Ba₁.₇₀₄Sr₀.₀₆F₂.₅₂₉I has a room-temperature ML-estimated bandgap of 6.22 eV.

K₂La₂P₂Se₉ has a room-temperature ML-estimated bandgap of 1.92 eV.

KSrPbO3F has a room-temperature ML-estimated bandgap of 2.62 eV.

MgBi38O58 has a room-temperature ML-estimated bandgap of 3.07 eV.